Estimates from a network trained on simulations for possibly hypothetical materials (not calculations)

| Crystal | Symmetry | Functional | Static dielectric constant |
|---|---|---|---|
| LaY3Ge3O12 | C2/c, no. 15 | ML-DFT (PBEsol) | 13.4 |
| ammonium sulfate ((NH4)2SO4) | Pnma, no. 62 | ML-r2SCAN meta-GGA | 5.38 |
| Cu(C4H4N2)(OCN) | P21 | ML-r²SCAN and r²SCAN+rVV10 | 4.60 |
| MgTi3O7 | Cc, no. 9 | ML-HSE06 hybrid DFT | 39.4 |
| Mg2FeTaO6 | R3, no. 146 | ML-PBEsol+U | 21.7 |
| Na3Ba3AsP2 | P-62m, no. 189 | ML-r²SCAN+rVV10 | 19.2 |
| CdCuSn6O3F14 | P-1, no. 2 | ML-r²SCAN and HSE06 | 12.6 |
| CsNa2Sb | Pbam, no. 55 | ML-r²SCAN and r²SCAN+rVV10 | 12.5 |
| CaMoO4 | C2/m | ML-HSE06 hybrid DFT | 6.48 |
| ordered Mg0.125Zn0.875Te | F-43m, no. 216 | ML-r2SCAN meta-GGA | 10.0 |
| Be25Zn2Cu3O30 | C2/m, no. 12 | ML-r²SCAN and HSE06 | 8.1 |
| Ca3MgCdO5 | P-42m | ML-r2SCAN meta-GGA | 14.7 |